TiCu4Si2 (space group P-4m2) | ML-r2SCAN | interband ε<sub>2</sub> at 0.5 eV: 45.1